Learned estimates of DFT results for real and hypothetical materials (not simulated directly).

Calculations on pseudobrookite-structured Ta3N5 (110) covered by Au (111) with ML-r2SCAN+rVV10 with HSE06 band edges yield a ΦBn of 0.63 eV. Calculations on amorphous Si47Ti42Y11 oxynitride with 21% N with ML-DFT-r2SCAN (remark: a learned potential made the glass) yield an estimated band gap including tail states of 2.27 eV. With ML-DFT-r2SCAN, we obtain for the (20-1) surface of Cu2MgGeO4 [P2/m] (from the bulk band edges) an ionization potential (IP) of 4.84 eV. With ML-r2SCAN+rVV10, we obtain for Ni2Ag5Sn2BiSe10 [P2_1] (T = 300 K) an isotope-pure lattice thermal conductivity (LTC) of 0.34 W/mK. Calculations on Cu6InO8(331) surface [Fm-3m] with ML-DFT-r2SCAN yield a surface energy of 0.96 J/m2. With ML-DFT-r2SCAN, we obtain for amorphous Te50Bi50 oxide (remark: a learned potential made the glass) a DC dielectric constant of 26.1. With ML-DFT-r2SCAN, we obtain for a crystalline Ti3MoC4/a-HfO2 stack, with 7 interfacial O atoms per nm² (remark: a learned potential made the glass; this method failed a lab check) a metal gate effective work function of 4.00 eV. Calculations on SrHfV2WO11 [Cc] with ML-DFT-HSE06 yield an ion-clamped dielectric constant of 3.63. Calculations on SrRhGa4(101) surface [Pmma] with ML-DFT-r2SCAN yield an E_vac − EF of 3.44 eV. Calculations on Ga2AsP (112) (P-4m2) [zincblende (110)] on a ZnAs (010) (Pbca) substrate with ML-r2SCAN+rVV10 with HSE06 band edges yield a valence band discontinuity ΔEv (positive if higher in Ga2AsP) of -0.25 eV. Calculations on a C-on-O substitution in Ge(SeO3)2 [Pa-3] (in the growth limit that most favours this defect) with ML-r2SCAN with HSE06 band edges (remark: further charges may be stable) yield a formation energy for EF in the middle of the band gap of 5.95 eV. Calculations on a Mg-on-Al substitution in La2AlRhO6 [Pmc2_1] with ML-r2SCAN with HSE06 band edges (remark: further charges may be stable) yield a (−/0) thermodynamic transition level above the valence band edge of 0.56 eV. With ML-r2SCAN+rVV10, we obtain for Al2O3–SiO2–B2O3 glass (60.5 mol% Al2O3, 31.9 mol% SiO2, 7.6 mol% B2O3) (remark: a learned potential made the glass) an elastic modulus of 125 GPa. Calculations on SrSbO2(OH) [Cmc2_1] with ML-r2SCAN+U (remark: without LO-TO splitting) yield a highest optical phonon frequency at Γ of 3568 cm-1. Calculations on the junction between In0.6875Ga0.3125P and Al0.8125Ga0.1875As0.8125P0.1875, pseudomorphic on ZnS0.25Te0.75(110) with ML-HSE06 + SOC (remark: this method failed a lab check) yield a conduction band discontinuity ΔEc (positive if higher in Al0.8125Ga0.1875As0.8125P0.1875) of 0.42 eV. Calculations on amorphous Ge15As20S7Te58 with ML-r2SCAN+rVV10 (remark: a learned potential made the glass) yield an elastic modulus of 19.5 GPa.